Crystal & Space group & Theory & T$_{vis}$ of a 10 nm film [%] \\
\hline
N$_9$Ni$_{29}$ & R$\bar{3}$m & ML-DFT-r2SCAN & 31 \\
Ag$_4$Al$_2$Mg & R$\bar{3}$m & ML-DFT-r2SCAN & 28 \\
Pd12SiBi3 & P4/mmm & ML-DFT-r2SCAN & 14 \\
Ga$_3$Rh$_4$SbSr$_2$ & P$\bar{4}$m2 & ML-DFT-r2SCAN & 30 \\
Ga$_3$Ir$_6$Ni$_6$Ru$_7$Sc$_2$ & P4/mmm & ML-DFT-r2SCAN & 14 \\
CoGaMgY & F$\bar{4}$3m & ML-DFT-r2SCAN & 28 \\
Mo$_2$Rh$_3$Sc & P4/mmm & ML-DFT-r2SCAN & 12 \\
H$_3$KO$_{48}$Sr$_{12}$Ta$_{16}$ & P$\bar{6}$m2 & ML-DFT-r2SCAN & 97 \\
Sc2CoNiAl & Imm2 & ML-DFT-r2SCAN & 24 \\
BaV8O16 & P-1 & ML-DFT-r2SCAN & 80 \\
Nb$_2$Pd$_5$Pt & I4/mmm & ML-DFT-r2SCAN & 12 \\
GaMg$_2$Zn$_2$ & Ibam & ML-DFT-r2SCAN & 12 \\